# Estimates from a network trained on simulations for possibly hypothetical materials

With ML-r²SCAN+U, we obtain for ZnFeTi(AsO4)3 (R3c) a dE_g/dP of 19 meV/GPa. Calculations on CdSnSbP (Cc) with ML-r2SCAN meta-GGA yield a dE_g/dP of 87 meV/GPa. Calculations on TmLuO3 (Pnma) with ML-r²SCAN+U (remark: 4f levels left out) yield a dE_g/dP of 28 meV/GPa. With ML-r2SCAN meta-GGA, we obtain for calcium titanium trioxide (CaTiO3) (C2/c) a dE_g/dP of 16 meV/GPa. With ML-r²SCAN+U, we obtain for Ca4Fe6O13 (Iba2) a dE_g/dP of -29 meV/GPa. With ML-r2SCAN meta-GGA, we obtain for SrP3 (C2/m) a dE_g/dP of -44 meV/GPa. With ML-r2SCAN meta-GGA, we obtain for CeSeF (P4/nmm) a dE_g/dP of -56 meV/GPa. With ML-r2SCAN meta-GGA, we obtain for ZnInBS4 (I-4) a dE_g/dP of 74 meV/GPa. Calculations on Sr2NdMg2GaO7 (P-1) with ML-r2SCAN meta-GGA (remark: 4f levels left out) yield a dE_g/dP of 32 meV/GPa. Calculations on CsNa2Cd2F7 (I4/mmm) with ML-r2SCAN meta-GGA yield a dE_g/dP of 33 meV/GPa. Calculations on PrTeF (P63mc) with ML-r²SCAN+rVV10 (remark: 4f levels left out) yield a dE_g/dP of -18 meV/GPa. Calculations on C12H16CdK2N12Pt16 (C2/m) with ML-r²SCAN+rVV10 yield a dE_g/dP of -149 meV/GPa. With ML-r²SCAN+rVV10, we obtain for KOH·4H2O (P21/c) a dE_g/dP of 156 meV/GPa. With ML-r2SCAN meta-GGA, we obtain for Ag2LiO4 (I41/a) a dE_g/dP of -1 meV/GPa. Calculations on Mg2ScWO6 (P1) with ML-r²SCAN+U yield a dE_g/dP of -5 meV/GPa. With ML-r2SCAN meta-GGA, we obtain for Ba3La4V3InO18 (P-1) a dE_g/dP of -4 meV/GPa. With ML-r²SCAN+U, we obtain for ZnCrO2(OH) (P-1) a dE_g/dP of 16 meV/GPa. Calculations on LaScF6 (Fm-3m) with ML-r²SCAN+U yield a dE_g/dP of 75 meV/GPa. Calculations on MgZrCu2Bi2 (I-42d) with ML-r2SCAN meta-GGA yield a dE_g/dP of 4 meV/GPa. With ML-r2SCAN meta-GGA, we obtain for La4Al2O9 (P21/c) a dE_g/dP of 30 meV/GPa. With ML-r²SCAN+U, we obtain for CaTi2MnO6 (R-3) a dE_g/dP of -26 meV/GPa. Calculations on Ba2EuCl7 (P21/c) with ML-r²SCAN+rVV10 yield a dE_g/dP of -2 meV/GPa. With ML-r²SCAN+U, we obtain for Ca3Mn4GeO11 (I-4m2) a dE_g/dP of -3 meV/GPa. With ML-r2SCAN meta-GGA, we obtain for Zn2TeS4 (Fdd2) a dE_g/dP of -33 meV/GPa. Calculations on Ba8Sc2Nb2MoO19 (I-4m2) with ML-r2SCAN meta-GGA yield a dE_g/dP of -4 meV/GPa. Calculations on Ba5Si2N6 (C2/m) with ML-r2SCAN meta-GGA yield a dE_g/dP of 29 meV/GPa. Calculations on YSb3P3Au9Se18 (P21/c) with ML-r2SCAN meta-GGA yield a dE_g/dP of -68 meV/GPa. Calculations on Ba2SrS3 (Immm) with ML-r2SCAN meta-GGA yield a dE_g/dP of -40 meV/GPa. With ML-r²SCAN+rVV10, we obtain for Mg3ZnO2(NO3)(OH)3 (P21) a dE_g/dP of -44 meV/GPa. With ML-r2SCAN meta-GGA, we obtain for Rb3Yb3SnGe2O12 (Pma2) a dE_g/dP of 13 meV/GPa. With ML-r²SCAN+rVV10, we obtain for Na2Hf(OH)6 (R-3) a dE_g/dP of 115 meV/GPa. Calculations on CaMgI2Br2O12 (P21) with ML-r²SCAN+rVV10 yield a dE_g/dP of -28 meV/GPa.